# Approximate values from a learned model for real and hypothetical materials

Q: What does ML-r2SCAN+rVV10 give for the rhombohedral Ca2PI(10-14)/orthorhombic SrCO3(001) interface (remark: this method failed a lab check)?
A: The W_sep is 0.7 J/m^2.